formula & method & remark & W_sep [J/m^2] \\
\hline
Co (0001)/Ti-terminated Ti3AlC2 (0001) stack & ML-r²SCAN+rVV10 & this method failed a lab check & 4.92 \\
Bi (0001)/ZrSiO4 (100) stack & ML-r²SCAN+rVV10 & this method failed a lab check & 0.36 \\
Ga(010) on YAlO3(010) (orthorhombic perovskite structure) & ML-r²SCAN+rVV10 & this method failed a lab check & 1.77 \\
In (101)/ThO2 (111) stack & ML-r²SCAN+rVV10 & this method failed a lab check & 0.57 \\
La (001)/ZrN (110) stack & ML-r²SCAN+rVV10 & this method failed a lab check & 3.01 \\
Mo (110)/MgCO3 (10−14) stack & ML-r²SCAN+rVV10 & this method failed a lab check & 0.75 \\
Tl (0001)/Sn-terminated Ti2SnC (0001) stack & ML-r²SCAN+rVV10 & this method failed a lab check & 1.18 \\
Pd(001) on Al-ended LiAlO2(101) (γ-LiAlO2 structure) & ML-r²SCAN+rVV10 & this method failed a lab check & 1.48 \\
Pt3Sn (111)/TiN (110) stack & ML-r²SCAN+rVV10 & this method failed a lab check & 3.07 \\
Sb (0001)/Sn-terminated Ti2SnC (0001) stack & ML-r²SCAN+rVV10 & this method failed a lab check & 0.64 \\
Ir (001)/Si-terminated Mo3Si (110) stack & ML-r²SCAN+rVV10 & this method failed a lab check & 5.17 \\
Pt3Sn (111)/CoSi2 (111) stack & ML-r²SCAN+rVV10 & this method failed a lab check & 3.28 \\
Co (0001)/NiGe (011) stack & ML-r²SCAN+rVV10 & this method failed a lab check & 2.88 \\
Zn (0001)/YPO4 (100) stack & ML-r²SCAN+rVV10 & this method failed a lab check & 0.51 \\
Ni(001) on Hf-ended HfB2(0001) (aluminium diboride structure) & ML-r²SCAN+rVV10 & this method failed a lab check & 5.51 \\
Cr (110)/HfSi2 (101) stack & ML-r²SCAN+rVV10 & this method failed a lab check & 3.76 \\
Ta(110) on MoN-ended MoN(11−20) (δ-MoN structure) & ML-r²SCAN+rVV10 & this method failed a lab check & 4.83 \\
Os(0001) on MoB(112) (α-MoB structure) & ML-r²SCAN+rVV10 & this method failed a lab check & 5.06 \\
Zn(0001) on NiSi2(110) (fluorite structure) & ML-r²SCAN+rVV10 & this method failed a lab check & 1.37 \\
Ni (111)/TaN-terminated Ta2N (11−21) stack & ML-r²SCAN+rVV10 & this method failed a lab check & 4.44 \\
CuZn(110) on YVO4(110) (zircon structure) & ML-r²SCAN+rVV10 & this method failed a lab check & 0.58 \\
Pt3Sn (111)/tetragonal zirconia-structured ZrO2 (001) stack & ML-r²SCAN+rVV10 & this method failed a lab check & 0.89 \\
Pt (001)/Mo2N (001) stack & ML-r²SCAN+rVV10 & this method failed a lab check & 4.17 \\
Cd(0001) on B-ended TiB2(0001) (aluminium diboride structure) & ML-r²SCAN+rVV10 & this method failed a lab check & 2.16 \\
Re (0001)/Al-terminated Ti2AlN (0001) stack & ML-r²SCAN+rVV10 & this method failed a lab check & 4.34 \\
Zr (0001)/corundum-structured Ga2O3 (11−20) stack & ML-r²SCAN+rVV10 & this method failed a lab check & 3.82 \\
Ru (0001)/B-terminated MoB2 (0001) stack & ML-r²SCAN+rVV10 & this method failed a lab check & 4.69 \\
Rh (001)/Pt2Si (101) stack & ML-r²SCAN+rVV10 & this method failed a lab check & 3.59 \\
Sb (0001)/Al-terminated Ti2AlN (0001) stack & ML-r²SCAN+rVV10 & this method failed a lab check & 0.83 \\
Sr (001)/NbB (111) stack & ML-r²SCAN+rVV10 & this method failed a lab check & 1.74 \\
Cu3Au(111) on HfO2(100) (polar orthorhombic hafnia structure) & ML-r²SCAN+rVV10 & this method failed a lab check & 0.88 \\
Rh (111)/VSi2 (11−21) stack & ML-r²SCAN+rVV10 & this method failed a lab check & 4.93 \\